Machine-learning estimates, not calculations

FeCo (110) on top of FePt (100) by ML-estimated r2SCAN+rVV10 → work of separation 4.44 J/m²
HoS (100) on top of TiN (100) by ML-estimated r2SCAN+rVV10 → work of separation 1.2 J/m²
Fd-3m C(100) on R-3 BaSnF6(10-10) by ML-estimated r2SCAN+rVV10 → work of separation 0.43 J/m²
Ca₂Ga₂O₅ (010) on top of NaF (100) by ML-estimated r2SCAN+rVV10 → work of separation 0.52 J/m²
Rh (100) on top of AlB2-type YSi₂ (101̄1) by ML-estimated r2SCAN+rVV10 → work of separation 4.62 J/m²
AuZn (100) on top of In (110) by ML-estimated r2SCAN+rVV10 → work of separation 1.7 J/m²
CoAl (110)/LaInO₃ (001) by ML-estimated r2SCAN+rVV10 (remark: this method failed a lab check: a work of adhesion's change between two substrates) → work of separation 2.29 J/m²
Hf₅Ge₃ (101̄0) on top of WSe₂ (0001) by ML-estimated r2SCAN+rVV10 (remark: this method failed a lab check: work of separation) → work of separation 1.37 J/m²
LaS (100) on top of In (001) by ML-estimated r2SCAN+rVV10 → work of separation 1.12 J/m²
Nb₃Sn (111) on top of RuAl (111) by ML-estimated r2SCAN+rVV10 → work of separation 6.03 J/m²
CaIn₂P₂ (0001) on top of RbAu (110) by ML-estimated r2SCAN+rVV10 → work of separation 1.2 J/m²
Mg (0001)/CaSnO₃ (001) by ML-estimated r2SCAN+rVV10 (remark: this method failed a lab check: a work of adhesion's change between two substrates) → work of separation 3.11 J/m²
TaN (101̄0) (P6̄m2) on top of Ni (110) by ML-estimated r2SCAN+rVV10 → work of separation 2.78 J/m²
Li₃P (101̄0) on top of Rb₂HgO₂ (101) by ML-estimated r2SCAN+rVV10 → work of separation 0.73 J/m²
NaAlF₄ (010) on top of MgGeN₂ (010) by ML-estimated r2SCAN+rVV10 → work of separation 0.59 J/m²
Im-3m Na(111) on P63/mmc Ti2GaN(0001) by ML-estimated r2SCAN+rVV10 → work of separation 1.56 J/m²